Property summary for Ho₁₃Ge₂₂Au₅₀: ML-estimated hardness, 2.0 GPa.